Compound; Symmetry; Theory; B/G ratio
orthorhombic ErScP2; Pnma, #62; ML-r2SCAN meta-GGA; 1.5